# A fitted model's guesses for real and hypothetical materials (not simulated directly)

SrSnO3/SrSn0.5Zr0.5O3 (substrate: BaTi0.25Ge0.75O3(001)) | an ML model of a dielectric-dependent hybrid + SOC (remark: this method failed a lab check) | hole barrier from the first layer into the second -0.03 eV
bilayer HfNBr (group 59) | ML-r2SCAN+rVV10 (remark: this method failed a lab check) | work of separation 0.254 J/m²
cubic KO3Pa (space group Pm-3m, no. 221) | ML-r²SCAN | hole mass 0.99 m_e
La7Ir2In2 (space group Imm2) | ML-r²SCAN | predicted band gap 0.00 eV
amorphous Si48Se52 | an ML model of a learned potential | density 3.16 g/cm³
tetragonal CoLi2O4Sr (space group I-42m, no. 121) | ML-r2SCAN+U | bulk modulus 87 GPa
Bi4V2O11 (space group P-1) | ML-HSE06 | predicted band gap 3.36 eV
orthorhombic BaSc2Te4 (space group Pnma, no. 62), Ba-site K, in the growth that favours it most | ML-r2SCAN+rVV10 with HSE06 band edges (remark: further charges may be stable) | formation energy with Fermi level in mid gap -0.26 eV
monoclinic Ag2CdGeS2Te2 (space group C2, no. 5), Ag vacancy hopping, ion charge: 1, path: the easiest | ML-r2SCAN on a learned potential's paths | migration barrier 0.46 eV
amorphous SiO2/HfO2 interface modified by an oxide layer of 75 at.% Mo and 25 at.% V on a cation basis | ML-r²SCAN (remark: a learned potential made the glass; this method failed a lab check; the HfO2 is largely crystalline) | threshold shift -0.240 V
crystalline Sc3Lu–amorphous ZrO2 interface, with 7 interfacial O atoms per nm² | ML-r²SCAN (remark: a learned potential made the glass; this method failed a lab check) | effective work function 3.43 eV
trigonal BaMg2Bi2(0001) with a hexagonal V2AlC(0001) overlayer | ML-r2SCAN+rVV10 with HSE06 band edges (remark: this method failed a lab check) | electron barrier 0.05 eV
tetragonal Pd6Se2Sn (space group I4mm, no. 107) | ML-HSE06 | predicted band gap 0.00 eV
monoclinic ordered Zn0.5Cd0.5Sb (space group C2/m, no. 12) | ML-r²SCAN | formation energy 0.00 eV/atom
amorphous Al–Hf–Si–O–N (15.1 at.% Al, 13.5 at.% Hf, 10.1 at.% Si, 44.1 at.% O and 17.2 at.% N) | ML-r2SCAN with HSE06's shift (remark: a learned potential made the glass; this method failed a lab check) | predicted Tauc gap 4.38 eV
cubic NaBr(100) on Zn2ZrO4(100) (Imma) [spinel (110)], fit 3 | ML-r2SCAN+rVV10 with HSE06 band edges | valence offset (film less substrate) -0.23 eV
LiCu4CoF12 (space group P21212), (310) surface | ML-RPBE | adsorption energy of CH3 by RPBE 0.37 eV
a-Al24.2Si7.7Sc6.5O61.5 | ML-r²SCAN (remark: a learned potential made the glass) | predicted gap with tail states 4.30 eV
AgMg4VO7 (space group P63mc) | ML-HSE06 | predicted band gap 2.20 eV
monoclinic AlNiO6Y2 (space group P2_1/c, no. 14) | ML-HSE06 | predicted band gap 2.24 eV
2L-Zr5As2Se4 | ML-r2SCAN+rVV10 (remark: this method failed a lab check) | work of separation 0.382 J/m²
amorphous Fe72P21Mo7 | ML-r²SCAN (remark: a learned potential made the glass) | formation energy -0.10 eV/atom
ilmenite-type CaO3Sn, Ca-site Li | ML-r2SCAN with HSE06 band edges (remark: further charges may be stable) | transition level above valence band (0/-1) 1.25 eV
LaTe/BAs(110) Schottky junction | ML-r2SCAN with HSE06 band edges (remark: this method failed a lab check) | electron barrier 1.56 eV